Estimates from a network trained on simulations for possibly hypothetical materials

formula	symmetry	system	functional	result
TbRu₂Ge₂	P6₃cm, No. 185	-	ML-r2SCAN	formation energy -0.67 eV atom⁻¹
tetragonal Sr$_{3}$Ge$_{4}$Si$_{2}$	I-4m2	-	ML-r2SCAN	plasma energy 3.16 eV
cubic FePdB	Pm-3m	-	ML-r2SCAN	formation energy -0.04 eV atom⁻¹
Ta5Co	C2/m	(11-8) surface	ML-RPBE	ΔE$_{ads}$(OOH) at the RPBE level 1.90 eV